Neural-network predictions for known or invented materials.

ML-r²SCAN and HSE06 run on Sr2Cu(OLi)6 in P21/c finished: electronic permittivity = 3.27
ML-DFT-r2SCAN run on NdBiHf2O7 (neodymium bismuth hafnium oxide) in Cc finished: electronic permittivity = 4.81
ML-r²SCAN and r²SCAN+rVV10 run on PbSe2 (lead selenide) in Pnnm finished: electronic permittivity = 11.7
ML-DFT-HSE06 run on TbTaO4 in P2/c finished: electronic permittivity = 4.08
ML-DFT-HSE06 run on Ba5Co5O14 in C2/m finished: electronic permittivity = 5.20
ML-r²SCANh run on CaMg2Al2N4 (calcium magnesium aluminum nitride) in Cm finished: electronic permittivity = 4.56
ML-DFT-HSE06 run on Mg5Se4S in R-3m finished: electronic permittivity = 5.66
ML-DFT-r2SCAN run on B2O3 in Pccn finished: electronic permittivity by r2SCAN = 2.89
ML-DFT-HSE06 run on SrEuMg6Ge2N8 in Imm2 finished: electronic permittivity = 5.01
ML-DFT-HSE06 run on MgNi(SO4)2 in P21/c finished: electronic permittivity = 2.67
ML-DFT-HSE06 run on K2Pb(OH)6 in R-3 finished: electronic permittivity = 2.75
ML-DFT-HSE06 run on W8O23(O2) in P1 finished: electronic permittivity = 4.82
ML-DFT-HSE06 run on Mg2F7 (magnesium fluoride) in C2/c finished: electronic permittivity = 2.18
ML-DFT-HSE06 run on SrMgSF2 in P4mm finished: electronic permittivity = 3.00
ML-DFT-r2SCAN run on MgTeO3 in Pbca finished: electronic permittivity by r2SCAN = 3.62
ML-DFT-HSE06 run on FeCr8Mo7F48 (iron chromium molybdenum fluoride) in R-3 finished: electronic permittivity = 2.64
ML-DFT-HSE06 run on AgPSe2 in C2/c finished: electronic permittivity = 7.79
ML-DFT-r2SCAN run on La2FeSbO7 in Imma finished: electronic permittivity = 4.86
ML-DFT-r2SCAN run on Os2Ge3 (osmium germanide) in Pnna finished: electronic permittivity = 20.4
ML-r²SCAN+U and HSE06 run on MnGaO4 (manganese gallium oxide) in Pma2 finished: electronic permittivity = 6.73
ML-DFT-HSE06 run on Te3S2 in Cc finished: electronic permittivity = 11.2
ML-r²SCAN and HSE06 run on BaTeO3 in R3c finished: electronic permittivity = 3.70
ML-DFT-HSE06 run on InPF6 in Fm-3m finished: electronic permittivity = 2.06
ML-DFT-HSE06 run on Cs6CaCl8 (cesium calcium chloride) in R-3 finished: electronic permittivity = 2.45
ML-DFT-r2SCAN run on BaSn(PO4)2 in C2/c finished: electronic permittivity = 2.79
ML-r²SCAN+U and HSE06 run on MnNiMoO6 (manganese nickel molybdenum oxide) in Pc finished: electronic permittivity = 6.81
ML-HSE06, on the structure from r²SCAN+rVV10 run on RbNa3Ti4Te8 (rubidium sodium titanium telluride) in C2/c finished: electronic permittivity in HSE06 = 8.6
ML-DFT-HSE06 run on Ti13FeAsO27 in P-1 finished: electronic permittivity = 5.92
ML-DFT-HSE06 run on MgCd2Se2S in Cmc21 finished: electronic permittivity = 5.04
ML-DFT-HSE06 run on Ho2ScInO6 in Pnna finished: electronic permittivity = 3.95
ML-r²SCAN and HSE06 run on Y(OH)3 in P63/m finished: electronic permittivity = 2.97
ML-DFT-r2SCAN run on NaZn(SeO4)F in P-1 finished: electronic permittivity = 2.75